Estimates for ideal, clean interfaces

Within estimated r2SCAN+rVV10, Fm-3m Pt(111) on P63mc ZnO(10-10) (remark: this method failed a lab check: work of separation) is found to have an ideal work of separation of 1.76 J/m².
Within estimated r2SCAN+rVV10, Co₂B(101) (I4/mcm)/MoO₂(100) (P4₂/mnm) is found to have an ideal work of separation of 1.82 J/m².
NbGa₃(101) (I4/mmm)/TiO₂(101) (P4₂/mnm) was studied in estimated r2SCAN+rVV10 (remark: this method failed a lab check: work of separation), where its ideal work of separation equals 1.52 J/m².
NdZn(111) (Pm3̄m)/Cr₃C(010) (Pnma) was studied in estimated r2SCAN+rVV10, where its ideal work of separation equals 3.78 J/m².
Within estimated r2SCAN+rVV10, IrGe(001) (Pnma)/TlBr(110) (Pm3̄m) (remark: this method failed a lab check: work of separation) is found to have an ideal work of separation of 0.68 J/m².
Hf₃Ge₂(100) (P4/mbm)/BeTe(100) (F4̄3m) was studied in estimated r2SCAN+rVV10 (remark: this method failed a lab check: work of separation), where its ideal work of separation equals 1.93 J/m².
Within estimated r2SCAN+rVV10, a Bi(0001) coating on rock salt-type SrO(110) (remark: this method failed a lab check: a work of adhesion's change between two substrates) is found to have an ideal work of separation of 0.62 J/m².
Within estimated r2SCAN+rVV10, Pm-3m TmAu(110) on Fddd TiGe2(010) is found to have an ideal work of separation of 2.25 J/m².
Ti₂InN(0001) (P6₃/mmc)/La₂O₂Se(0001) (P3̄m1) was studied in estimated r2SCAN+rVV10 (remark: this method failed a lab check: work of separation), where its ideal work of separation equals 1.93 J/m².
Within estimated r2SCAN+rVV10, BeTe(100) (F4̄3m)/Cu₂CdSnS₄(001) (I4̄2m) is found to have an ideal work of separation of 0.82 J/m².
Pd(111) (Fm3̄m)/SrGeTeO₆(112̄2) (P312) was studied in estimated r2SCAN+rVV10 (remark: this method failed a lab check: work of separation), where its ideal work of separation equals 1.2 J/m².
Within estimated r2SCAN+rVV10, Pd₇Se₄(010) (P2₁2₁2)/SnO(001) (P4/nmm) (remark: this method failed a lab check: work of separation) is found to have an ideal work of separation of 1.23 J/m².
IrO₂(100) (P4₂/mnm)/CaPdF₆(011̄2) (R3̄) was studied in estimated r2SCAN+rVV10 (remark: this method failed a lab check: work of separation), where its ideal work of separation equals 1.51 J/m².
R-3m MoB2(10-11) on P21/m MoTe2(001) was studied in estimated r2SCAN+rVV10, where its ideal work of separation equals 1.6 J/m².
P4/mmm BaNb4O6(100) on R-3m RbLuSe2(10-11) was studied in estimated r2SCAN+rVV10 (remark: this method failed a lab check: work of separation), where its ideal work of separation equals 1.08 J/m².
Within estimated r2SCAN+rVV10, BaMgF₄(010) (Cmc2₁)/CuInSe₂(110) (I4̄2d) is found to have an ideal work of separation of 0.52 J/m².
Pnma SrV2O6(100) on P42/nmc ZrO2(101) was studied in estimated r2SCAN+rVV10, where its ideal work of separation equals 0.77 J/m².
Within estimated r2SCAN+rVV10, InTe(100) (Fm3̄m)/Ag₂F(011̄1) (P3̄m1) is found to have an ideal work of separation of 0.9 J/m².
Within estimated r2SCAN+rVV10, BaZnO₂(101̄0) (P3₁21)/Ag₂SiS₃(101̄) (P2₁/c) is found to have an ideal work of separation of 0.72 J/m².
Within estimated r2SCAN+rVV10, Fm-3m Pd(100) on P6/mmm ZrB2(10-11) is found to have an ideal work of separation of 4.15 J/m².
Sr₃BiN(110) (Pm3̄m)/CuCl(110) (F4̄3m) was studied in estimated r2SCAN+rVV10, where its ideal work of separation equals 1.11 J/m².
MnBi(101̄0) (P6₃/mmc)/BN(0001) (P6₃/mmc) was studied in estimated r2SCAN+rVV10 (remark: this method failed a lab check: work of separation), where its ideal work of separation equals 0.23 J/m².
Within estimated r2SCAN+rVV10, LuIr₂(111) (Fd3̄m)/Pd₃P₂S₈(0001) (P3̄m1) (remark: this method failed a lab check: work of separation) is found to have an ideal work of separation of 1.7 J/m².
Pnma NiSi(011) on P63/mmc Tl(10-11) was studied in estimated r2SCAN+rVV10, where its ideal work of separation equals 1.44 J/m².